At the ML-r2SCAN+rVV10 with HSE06 band edges level, Na(110) on BN(0001) (layered boron nitride structure) shows an electron barrier height of 1.5 eV.

According to ML-r2SCAN+rVV10 with HSE06 band edges, a RuAl(110)/ZnF2(110) (rutile type) stack has an electron barrier height of 1.5 eV.

At the ML-r2SCAN+rVV10 with HSE06 band edges level, an Ir(111)/SiC(110) (zinc blende structure) stack shows an electron barrier height of 0.9 eV.

At the ML-r2SCAN+rVV10 with HSE06 band edges level, a Hf(0001)/AlF3(10−10) (rhombohedral trifluoride type) stack shows an electron barrier height of 3.2 eV.

At the ML-r2SCAN+rVV10 with HSE06 band edges level, a Co(0001)/CaF2(110) (fluorite type) stack shows an electron barrier height of 4.3 eV.

At the ML-r2SCAN+rVV10 with HSE06 band edges level, Ir(001) on ZnTiO3(10−14) (ilmenite structure) shows an electron barrier height of 1.8 eV.

According to ML-r2SCAN+rVV10 with HSE06 band edges, a Bi(0001)/ScPO4(100) (zircon type) stack has an electron barrier height of 1.9 eV.

According to ML-r2SCAN+rVV10 with HSE06 band edges, a Mg(0001)/KBr(110) (rock salt type) stack has an electron barrier height of 1.9 eV.